Machine-learning estimates, not calculations

CsBr(110)/LiZnN(110) interface | ML-predicted r2SCAN+rVV10 | work of separation: 0.46 J/m²